{"compound": "Nb3Hf/a-Al2O3 interface", "method": "ML-r²SCAN", "remark": "a learned potential made the glass", "work of separation with slabs frozen at the interface geometry [J m⁻²]": 3.20}